Surrogate-model predictions

diamond cubic silicon, nearest-neighbor Cl_i–Cu_i pair by estimated HSE -> association energy (> 0 is attractive) for Cl_i• + Cu_i× ⇌ (Cl_i–Cu_i)• 0.51 eV